# A fitted model's guesses (not simulated directly)

ML-r²SCAN+rVV10 and r²SCAN run on Mo3Se2S4 (P3m1) finished: frequency of the strongest IR mode = 321 cm^-1
ML-r²SCAN+U and HSE06 run on RbNiPdF5 (Imma) finished: frequency of the strongest IR mode = 536 cm^-1